crystal  symmetry  system  functional  remark  result
amorphous gallium-germanium-antimony-tellurium (30 at.% Ga, 11 at.% Ge, 4 at.% Sb and 55 at.% Te)  -  -  ML-r2SCAN+D3  a learned potential made the glass  formation energy -0.20 eV/atom
a-Si25.9Mg16.6O35.7N21.9  -  -  ML-r2SCAN with HSE06's shift  a learned potential made the glass; this method failed a lab check  estimated Tauc gap 5.09 eV
Pu(SeO3)2  P21/c  -  ML-PBEsol+U  without LO-TO splitting  highest zone-center phonon frequency 830 cm⁻¹
rhombohedral Bi3LuO6  R-3  C_O, under the most favorable growth conditions for the defect  ML-r2SCAN with HSE06 band edges  further charges may be stable  formation energy with Fermi level in mid gap 4.93 eV
orthorhombic InAuO2(111) slab  Pca21  -  an ML model of the study of adsorption in HSE06 (starting from r2SCAN's structures)  -  adsorption energy of CO by HSE06 -1.08 eV
Ba3P4 (110)/LiI (100) interface, lattice match 2  -  -  ML-r2SCAN+rVV10 with HSE06 band edges  -  valence offset (film less substrate) 2.11 eV
monoclinic MoSnSr2O6  P21/c  V_O  ML-DD-RSH-CAM  further charges may be stable  transition level above valence band (+1/0) 1.70 eV
InNbO4  P2/c  interstitial Li  ML-HSE06  further charges may be stable  transition level above valence band (+1/0) 4.29 eV
a-Si12.8P10.3La6.7Al5.7O53.5N11  -  -  ML-r2SCAN with HSE06's shift  a learned potential made the glass; this method failed a lab check  estimated Tauc gap 5.63 eV
Tm2Cu2Au  P4/mbm  -  ML-r2SCAN  -  bulk modulus 95 GPa
rhombohedral Ba7ZrB6O18(11-20) slab  R-3  from the bulk band edges  ML-HSE06  -  ionization potential 4.65 eV
AgCrAs2Se6  P2/c  -  ML-r2SCAN+rVV10 and PBEsol+U  -  electronic permittivity 15.4
K3V9Cu9Tc4O15  P1  -  ML-r2SCAN+rVV10  -  shear modulus 48.8 GPa
amorphous ZrO2/crystalline PtWC2 interface, with 2 O/nm² at the interface  -  -  ML-r2SCAN  a learned potential made the glass  unrelaxed work of separation 2.82 J/m²
ZnSiP2  I-42d  Zn migration by the vacancy mechanism, charge: 2, path: the easiest  ML-HSE06 on a learned potential's paths  -  migration barrier 1.33 eV
interface of β-Y2O3 with β-Al0.5In0.5GaO3 on a (−201) β-In0.25Ga1.75O3 substrate  -  -  an ML model of a dielectric-dependent hybrid + SOC  this method failed a lab check  hole barrier from the first layer into the second -0.33 eV